Machine-learning estimates, not calculations

Formula, Method, Remark, Result
hexagonal Nb2AlC(0001) deposited on hexagonal YSi2(10-11), ML-r2SCAN+rVV10, -, work of separation per unit area 3.79 J/m2
monoclinic HfO2(11-1) deposited on cubic YPtSb(100), ML-r2SCAN+rVV10, -, work of separation per unit area 1.11 J/m2
monoclinic Cu6Sn5(110) deposited on cubic ScRh3(110), ML-r2SCAN+rVV10, -, work of separation per unit area 3.61 J/m2
orthorhombic Y3Ge4(001) deposited on cubic Ti3InN(111), ML-r2SCAN+rVV10, -, work of separation per unit area 2.49 J/m2
CuPd(110) coating on Ti-terminated Ti2SnC(0001) (211 MAX structure), ML-r2SCAN+rVV10, "this method has passed no lab check, and failed one on pairs that react", interface separation energy 4.64 J/m2
orthorhombic GeSe(100) deposited on trigonal ZrSe2(0001), ML-r2SCAN+rVV10, -, work of separation per unit area 0.34 J/m2
cubic Si(111) deposited on cubic PbSe(111), ML-r2SCAN+rVV10, -, work of separation per unit area 0.89 J/m2
cubic MgAu(110) deposited on tetragonal Zr3Te(110), ML-r2SCAN+rVV10, -, work of separation per unit area 2.72 J/m2
tetragonal NbIr(100) deposited on hexagonal Hf5Ge3(10-11), ML-r2SCAN+rVV10, -, work of separation per unit area 4.87 J/m2
hexagonal WC(11-20) deposited on rhombohedral La2GeI2(0001), ML-r2SCAN+rVV10, this method failed a lab check: work of separation, work of separation per unit area 0.57 J/m2
hexagonal Ru(10-11) deposited on cubic Pd(110), ML-r2SCAN+rVV10, -, work of separation per unit area 4.24 J/m2
tetragonal Ti4O5(001) deposited on tetragonal TaP(001), ML-r2SCAN+rVV10, -, work of separation per unit area 3.01 J/m2
TaN(11-20) [P-62m] deposited on orthorhombic BaSiO3(001), ML-r2SCAN+rVV10, this method failed a lab check: work of separation, work of separation per unit area 0.72 J/m2
cubic TaIr3(111) deposited on orthorhombic Cr3C2(001), ML-r2SCAN+rVV10, -, work of separation per unit area 5 J/m2
P6222 TaGe2(10-10) on R-3m MgCN2(01-12), ML-r2SCAN+rVV10, this method failed a lab check: work of separation, work of separation per unit area 1.22 J/m2
Im-3m Ta(110) on P6/mmm YSi2(10-11), ML-r2SCAN+rVV10, -, work of separation per unit area 3.71 J/m2
rhombohedral Ni3Se2(10-11) deposited on tetragonal TaRu(111), ML-r2SCAN+rVV10, -, work of separation per unit area 2.93 J/m2
I4/mcm Ta5Si3(110) on P-1 HfZrO4(101) [baddeleyite (-101)], ML-r2SCAN+rVV10, this method failed a lab check: work of separation, work of separation per unit area 2.3 J/m2
tetragonal Mn3Ga(001) deposited on rhombohedral SrCN2(01-12), ML-r2SCAN+rVV10, this method failed a lab check: work of separation, work of separation per unit area 0.7 J/m2
hexagonal CrSb(0001) deposited on tetragonal MnIr(110), ML-r2SCAN+rVV10, -, work of separation per unit area 2.97 J/m2
hexagonal MoN(11-20) deposited on tetragonal BaCu2O2(100), ML-r2SCAN+rVV10, this method failed a lab check: work of separation, work of separation per unit area 1.64 J/m2
cubic Li2Te(110) deposited on monoclinic ZnWO4(010), ML-r2SCAN+rVV10, -, work of separation per unit area 0.54 J/m2
cubic GdSb(100) deposited on tetragonal Ta2Ni(110), ML-r2SCAN+rVV10, -, work of separation per unit area 3.13 J/m2
Fm-3m Rh(100) on Fm-3m CoSi2(110), ML-r2SCAN+rVV10, -, work of separation per unit area 4.83 J/m2
tetragonal TaRu(110) deposited on tetragonal CuAu(001), ML-r2SCAN+rVV10, -, work of separation per unit area 3.97 J/m2
rhombohedral Fe2O3(0001) deposited on rhombohedral InF3(0001), ML-r2SCAN+rVV10, -, work of separation per unit area 1.13 J/m2
Cmc21 Cs2S3(010) on I41/a BaWO4(001), ML-r2SCAN+rVV10, -, work of separation per unit area 0.3 J/m2
Fm-3m Ca(111) on P4/mcc NbTe4(100), ML-r2SCAN+rVV10, -, work of separation per unit area 1.99 J/m2
Fm-3m SrCl2(111) on Pnnm FeAs2(101), ML-r2SCAN+rVV10, -, work of separation per unit area 0.36 J/m2
Pb(111) coating on TiN(110) (rock salt structure), ML-r2SCAN+rVV10, "this method has passed no lab check, and failed one on pairs that react", interface separation energy 1.58 J/m2
tetragonal Ni2B(101) deposited on rhombohedral RbTmS2(10-11), ML-r2SCAN+rVV10, this method failed a lab check: work of separation, work of separation per unit area 1.16 J/m2
I41/amd ScVO4(110) on P63mc AlN(10-10), ML-r2SCAN+rVV10, -, work of separation per unit area 2.05 J/m2